A fitted model's guesses

When the interface between CuPd(110) and CaWO₄(112) (scheelite structure) is calculated with ML-r2SCAN+rVV10 (remark: this method failed a lab check), the work of separation is 0.73 J/m².